A fitted model's guesses for possibly hypothetical materials (not calculations):

Within ML-DFT-PBEsol, TiNb2C3 (space group P-3m1, trigonal) is found to have a resistivity ρ at 300 K of 21 μΩ-cm.

Zn4Ga8CoNi11 (space group P-4m2, tetragonal) was studied in ML-DFT-r2SCAN, where its resistivity ρ at 300 K equals 12 μΩ-cm.

Within ML-DFT-PBEsol, Mn4SiB2 (space group P3m1, trigonal) is found to have a resistivity ρ at 300 K of 81 μΩ-cm.

Within ML-DFT-PBEsol, PdTh (space group P4/mmm, tetragonal) is found to have a resistivity ρ at 300 K of 18 μΩ-cm.

Hf4Si3SSe4 (space group P-42m, tetragonal) was studied in ML-DFT-PBEsol, where its resistivity ρ at 300 K equals 16 μΩ-cm.

VMn2As (space group Fm-3m) was studied in ML-DFT-r2SCAN, where its resistivity ρ at 300 K equals 38 μΩ-cm.

Within ML-DFT-r2SCAN, Sr4GaNi12Ge20 (space group Pnma, orthorhombic) is found to have a resistivity ρ at 300 K of 48 μΩ-cm.

Lu2ReB6 (space group Pbam, orthorhombic) was studied in ML-DFT-PBEsol, where its resistivity ρ at 300 K equals 44 μΩ-cm.